Learned estimates of DFT results for real and hypothetical materials (not calculations):

Crystal; Symmetry; Method; Birefringence value (Δn) at λ = 589 nm
RbNa3Sb2O5; Cm; ML-r²SCAN shifted to the HSE06 gap; 0.11